Approximate values: calculated results with some random noise added.

Result for Ta migration by the interstitial mechanism in TiO2 (P42/mnm, rutile, charge +5) (remark: r2SCAN's barrier changed by -0.34 eV from the smaller supercell to the larger, so it may not be converged in the cell's size; In r2SCAN another form that isn't compact lies up to 0.2 eV below the one that the barrier counts from), approximate DFT-HSE06 level, (0 0 1) in-plane migration barrier: 1.26 eV.
For a defect pair of C at the Si position and O at the N position (CSi–ON) in beta-trisilicon tetranitride (P63/m) (remark: C_Si–O_N(-7) can rearrange into a lower defect; the host may rearrange around C_Si–O_N(-7); C_Si–O_N(-7) may not be converged; some electrons of C_Si–O_N(-7) may be the host's own; C_Si(-4) can rearrange into a lower defect; some electrons of C_Si(-4) may be the host's own; C_Si(-4) may not be converged; the host may rearrange around O_N(-3); some electrons of O_N(-3) may be the host's own), we find the approximate DFT-HSE06 Eb (C_Si′′′′ + O_N′′′ ⇌ (C_Si–O_N)′′′′′′′, > 0 is attractive) to be 0.44 eV.
Modelling Sc in place of Al or Ga at the interface of AlAs on GaAs(001) (0.78×10¹⁴ per cm²) with approximate DFT-r2SCAN, one finds that the change in the band discontinuities ΔEv and ΔEc (AlAs minus GaAs) is about 0.03 eV.
Estimated energy of the highest saddle point for an impurity jump for V_Y-mediated Si_Y diffusion in rhombohedral yttrium oxide fluoride (R-3m, rhombohedral, 2- charge state) (approximate DFT-r2SCAN): 2.67 eV.
Next is the 2D heterostructure MgAl2S4/BiBrTe (remark: this method failed a lab check: barrier for holes), where approximate r2SCAN+rVV10 with HSE06 band edges puts the ΔEv (BiBrTe relative to MgAl2S4) at about 0.38 eV.
Using approximate DFT-r2SCAN, we find that the E_seg (relative to bulk GaN) for Zn replacing Ga or In at the interface of In0.25Ga0.75N grown on GaN(0001) (2.85×10¹⁴ cm⁻²) is -0.1 eV.
Property: metastable (0/−1) acceptor level above the valence band; system: N on C's site next to Si on C's site in 4H-SiC (P63mc); approximate DFT-r2SCAN value: 2.90 eV.
For the PrN(100) [Fm-3m]/RbH(100) [Fm-3m] interface (remark: 4f levels left out), we find the approximate r2SCAN+rVV10 with HSE06 band edges ΔEv (PrN relative to RbH) to be 1.90 eV.
For Sc in place of Al or Ga at the interface of Al0.25Ga0.75As on GaAs(001) (1.56×10¹⁴ per cm²), the E_seg (relative to bulk Al0.25Ga0.75As) expected from approximate DFT-HSE06 is about 0.0 eV.
For vanadium hopping between interstitial positions in cubic indium sesquioxide (Ia-3, bixbyite, 5+ charge state), we find the approximate DFT-HSE06 migration barrier for 3D percolation to be about 1.67 eV.
With exchange and correlation described by approximate DFT-r2SCAN, the upper bound on the 3D migration barrier for V_Zr-mediated Hf_Zr diffusion in monoclinic zirconium oxide (P21/c, monoclinic, 4- charge state) is about 3.20 eV.
The approximate DFT-r2SCAN data give the upper bound on the 3D migration barrier for Si hopping between interstitial positions in orthorhombic hafnium dioxide (Pca21, polar orthorhombic, 4+ charge state) as about 3.94 eV.
The table lists the approximate r2SCAN with HSE06 band edges Schottky barrier height for holes for Zr3Ru on a-HfO2 (remark: a learned potential made the glass; doubtful) as about 4.16 eV.
Question: For Se substituting for Ge or Si at the Si/Si0.75Ge0.25(001) interface (1.66×10¹⁴ cm⁻²) (remark: the alloy is an ordered stand-in), what is the energy for Si-site substitution in the second atomic layer of Si with respect to the main interfacial site in approximate DFT-r2SCAN? Answer: 0.04 eV.
When a defect pair of Li at the Al position and Si at the Al position (LiAl–SiAl) in wurtzite aluminium nitride (P63mc) is treated with approximate DFT-HSE06, the (+1/0) donor level below the conduction band is 5.70 eV.
We consider C at the O position (CO) in A-lanthanum(III) oxide (remark: the host may rearrange around C_O(+4)), for which the approximate DFT-HSE06 metastable (+5/+4) transition level below the conduction band is 3.67 eV.
